A fitted model's guesses for known or invented materials:

crystal, space group, case, method, result
YInN2, Pmma, (100) surface, ML-r2SCAN meta-GGA, ionisation energy 4.14 eV
RhGe contact on Si (110), -, -, ML-r2SCAN meta-GGA, specific interfacial energy 0.17 J m-2